Properties predicted by machine learning (not simulated directly).

[ML-r²SCAN] Y3Mg3HGa2 (P-62m), gallium–hydrogen anti-site defect pair, charge: 0: formation energy of a close antisite pair = 1.02 eV
[ML-r2SCAN+rVV10, quasi-harmonic to first order] K4BeSiH6C12 (P-3c1): mean linear thermal expansion coefficient at 300 K from r2SCAN = 16.2 ppm/K
[ML-r2SCAN+rVV10] K3BrF2 (Immm), (103) surface: ionization potential = 5.57 eV
[ML-r²SCAN] crystalline CuWC2/a-HfO2 (remark: a learned potential made the glass): unrelaxed W_ad = 1.48 J/m2
[ML-r2SCAN+rVV10] SnTe3I (Cc), (010) facet: ionization potential = 5.23 eV
[ML-HSE06] TlY(SO4)2 (P-3m1): high-frequency dielectric constant ε_∞ = 2.51
[ML-r²SCAN] MgNi2IrB (P4/mmm): estimated E_g = 0.00 eV
[ML-r²SCAN] crystalline ZrAlN2 on amorphous ZrO2 with 7 O/nm² between them (remark: a learned potential made the glass; this method failed a lab check): effective work function = 4.70 eV
[ML-r²SCAN] LaIrPdP2 (I-4m2): K_0 = 145 GPa
[an ML model of a dielectric-dependent hybrid + spin-orbit coupling] SrSn0.5Ti0.5O3/AgNbO3 on Ba0.5Pb0.5HfO3(001) (remark: this method failed a lab check): conduction band offset E_c(AgNbO3) − E_c(SrSn0.5Ti0.5O3) = -1.61 eV
[ML-r2SCAN and r2SCAN+rVV10] LaMg3Sb3 (P6_3/mmc): high-frequency dielectric constant ε_∞ = 10.7
[ML-r²SCAN] Sr2Ge3O8 (P2_1/c): K_0 = 64 GPa
[ML-r²SCAN] CdS (P63mc), (11-20) surface: ΔE_NH3* (r2SCAN) = -0.92 eV
[ML-PBEsol] V2PdSe6 (C2/m): enthalpy of formation = -0.56 eV/atom
[ML-HSE06] BaTeO3 (P21/m), (001) surface, from the bulk band edges: ionization potential = 5.76 eV
[ML-r²SCAN] Zr2MnTc7Pb10O30 (P2_1): ε(0) = 49.0